Surrogate-model predictions for possibly hypothetical materials:

BaCaGeO4 (P-1) by ML-DFT-HSE06 → electronic permittivity 3.1
FeO3 (C2/m) by ML-r2SCAN+U+rVV10 and PBEsol+U → static permittivity 10
Fe2MoO6 (P-31m) by ML-DFT-HSE06 → estimated band gap 2.3 eV
Sc2Ag2PdPtS8 (P1) by ML-DFT-HSE06 → electronic permittivity 11
Y5N4H (I4_122) by ML-DFT-r2SCAN → estimated band gap 0.0 eV
Mn3O2S (C2/m), (100) surface by ML-DFT-r2SCAN → ionization energy 4.4 eV
Sc3U2O10 (C2/m) by ML-DFT-r2SCAN → bulk modulus 194 GPa
In2Te2S (0 1 0) (C2/m), from the bulk band edges by ML-DFT-r2SCAN → ionization energy 5.7 eV
a-Al2O3-HfO2-Ga2O3 (30.4 mol% Al2O3 and 14.5 mol% Ga2O3, balance HfO2) by ML-r2SCAN+rVV10 (remark: a learned potential made the glass) → Young's modulus 144 GPa
Nb3Se3S (12-31) (P6_3/m) by ML-r2SCAN+rVV10 → work function 4.7 eV
Mg2Fe2Sn8Pd (I41/amd), (112) surface by ML-DFT-r2SCAN → work function 4.2 eV
NaSbO3/BiGaO3 on KSbO3(001) by an ML model of a dielectric-dependent hybrid+SOC (remark: this method failed a lab check) → hole barrier from the first layer into the second -1.5 eV
La3AgO6 (P2/m) by ML-r2SCAN+U → energy of formation -2.9 eV/atom
a-ZrO2-HfO2-Al2O3 (41.3 mol% HfO2 and 5.8 mol% Al2O3, balance ZrO2) by ML-r2SCAN+rVV10 (remark: a learned potential made the glass) → density 6.9 g/cm³
a-Ge56Te31Si13 by ML-r2SCAN+D3 (remark: a learned potential made the glass) → estimated gap without tail states 1.1 eV
BeGaAlZrN4 (I-4) by ML-r2SCAN, quasi-harmonic to first order → mean linear thermal expansion at 300 K by r2SCAN 4 10⁻⁶/K